Estimated by a model fitted to DFT

* TaTe4(100) (P4/mcc)/AgAlTe2(101) (I-42d) junction: estimated r²SCAN+rVV10 (remark: this method failed a lab check: work of separation) interface separation energy 0.28 J m⁻²
* InF3(10-14) (R-3c)/GeF2(100) (P2_12_12_1) junction: estimated r²SCAN+rVV10 interface separation energy 0.97 J m⁻²